ML-r2SCAN predicts that Ba3NdMnVO9 [Pnc2] has an electron density of states mass of 10.4 m_e. ML-r2SCAN predicts that K2PtF6 [P-1] has an electron density of states mass of 9.4 m_e. ML-r²SCAN+U gives Sr3CaCoO6 [R-3c] an electron density of states mass of 9.3 m_e. ML-r2SCAN predicts that Li4(OH)3Nb [P2_1/m] has an electron density of states mass of 3.6 m_e. ML-r²SCAN+rVV10 predicts that FrNaAgBr3 [P21/m] has an electron density of states mass of 0.38 m_e. ML-r²SCAN+rVV10 predicts that Ca2SbI [R-3m] has an electron density of states mass of 1.09 m_e. ML-r2SCAN gives MgTaVO6 [P-31c] an electron density of states mass of 7.0 m_e. ML-r²SCAN+rVV10 predicts that Cs2SiS3 [C2/m] has an electron density of states mass of 1.67 m_e. ML-r2SCAN predicts that Fr2KPdF6 [I4/mmm] has an electron density of states mass of 9.6 m_e. ML-r2SCAN predicts that K3Al5O8S [P2_1/c] has an electron density of states mass of 0.47 m_e. ML-r2SCAN predicts that Fr2AgInF6 [P2_1] has an electron density of states mass of 0.44 m_e. ML-r²SCAN+rVV10 predicts that C4H4O4N2 [P2_1/c] has an electron density of states mass of 5.5 m_e.